Neural-network predictions for materials that may not exist

ML-r²SCAN+rVV10 shifted to the HSE06 gap predicts that SiAsSe3 (space group #148) has a refractive index at 589 nm (along c) of 3.1.

ML-r²SCAN+U shifted to the HSE06 gap gives Li2NiVF7 (space group #74) a refractive index at 589 nm (along c) of 1.5.

ML-r²SCAN shifted to the HSE06 gap predicts that In2Ti6Si2S(PS4)12 (space group #148) has a refractive index at 589 nm (along c) of 2.8.

ML-r²SCAN+rVV10 shifted to the HSE06 gap predicts that Ba2ZnHfS5 (space group #36) has a refractive index at 589 nm (along c) of 2.5.

ML-r²SCAN shifted to the HSE06 gap predicts that Ra4SrAu2O8 (space group #139) has a refractive index at 589 nm (along c) of 2.1.

ML-r²SCAN shifted to the HSE06 gap gives BaZn9P16 (space group #8) a refractive index at 589 nm (along c) of 3.6.

ML-r²SCAN+rVV10 shifted to the HSE06 gap gives C19H12Ru2O2 (space group #20) a refractive index at 589 nm (along c) of 2.1.

ML-r²SCAN+rVV10 shifted to the HSE06 gap gives C14H6S4 (space group #15) a refractive index at 589 nm (along c) of 2.2.

ML-r²SCAN+rVV10 shifted to the HSE06 gap predicts that Cs2NbPtI4Cl4 (space group #139) has a refractive index at 589 nm (along c) of 2.4.

ML-r²SCAN+U shifted to the HSE06 gap predicts that NaScMnO3 (space group #63) has a refractive index at 589 nm (along c) of 2.0.

ML-r²SCAN shifted to the HSE06 gap predicts that Na2Ba(CO3)2 (space group #166) has a refractive index at 589 nm (along c) of 1.5.

ML-r²SCAN shifted to the HSE06 gap predicts that In2Ti6Si2O(PO4)12 (space group #148) has a refractive index at 589 nm (along c) of 1.8.

ML-r²SCAN+U shifted to the HSE06 gap predicts that CrGaSn3F18 (space group Iba2) has a refractive index at 589 nm (along c) of 1.5.

ML-r²SCAN shifted to the HSE06 gap predicts that AgMgF3 (space group #15) has a refractive index at 589 nm (along c) of 1.6.

ML-r²SCAN shifted to the HSE06 gap gives barium metavanadate (space group #21) a refractive index at 589 nm (along c) of 2.1.

ML-r²SCAN+U shifted to the HSE06 gap predicts that Lu2GaAlO6 (space group R-3) has a refractive index at 589 nm (along c) of 2.0.

ML-r²SCAN+rVV10 shifted to the HSE06 gap gives RaCdCCl4F6 (space group #156) a refractive index at 589 nm (along c) of 1.6.

ML-r²SCAN shifted to the HSE06 gap + SOC gives Mn6Fe2Bi4Te5S9 (space group P21/m) a refractive index at 589 nm (along c) of 3.9.

ML-r²SCAN shifted to the HSE06 gap gives K6MgZrSe3F24 (space group #15) a refractive index at 589 nm (along c) of 1.5.

ML-r²SCAN shifted to the HSE06 gap gives bismuth tetroxide (space group #58) a refractive index at 589 nm (along c) of 2.7.

ML-r²SCAN shifted to the HSE06 gap gives KLi2AgF6 (space group #9) a refractive index at 589 nm (along c) of 1.7.

ML-r²SCAN shifted to the HSE06 gap gives Tl2(NO2)(NO3) (space group #46) a refractive index at 589 nm (along c) of 2.0.

ML-r²SCAN+rVV10 shifted to the HSE06 gap gives Cs2WSe4 (space group #9) a refractive index at 589 nm (along c) of 2.7.

ML-r²SCAN+rVV10 shifted to the HSE06 gap predicts that Ba2CuCSNF6 (space group #4) has a refractive index at 589 nm (along c) of 1.8.

ML-r²SCAN+rVV10 shifted to the HSE06 gap gives KSc2Zn3InS8 (space group #9) a refractive index at 589 nm (along c) of 2.4.

ML-r²SCAN shifted to the HSE06 gap predicts that Th4Ba2O7Se3 (space group #141) has a refractive index at 589 nm (along c) of 2.3.

ML-r²SCAN shifted to the HSE06 gap predicts that langasite-type La3Ga5ZrO14 has a refractive index at 589 nm (along c) of 1.9.

ML-r²SCAN+rVV10 shifted to the HSE06 gap predicts that Rb2AsSb2 (space group #69) has a refractive index at 589 nm (along c) of 2.5.

ML-r²SCAN shifted to the HSE06 gap gives RbTaF6 (space group P4) a refractive index at 589 nm (along c) of 1.5.

ML-r²SCAN shifted to the HSE06 gap predicts that Nd6As9Ir5O41 (space group C2/c) has a refractive index at 589 nm (along c) of 2.0.

ML-r²SCAN+rVV10 shifted to the HSE06 gap predicts that Rb2CdSeI6 (space group R-3) has a refractive index at 589 nm (along c) of 3.1.

ML-r²SCAN shifted to the HSE06 gap predicts that ZnHfWO6 (space group #60) has a refractive index at 589 nm (along c) of 2.2.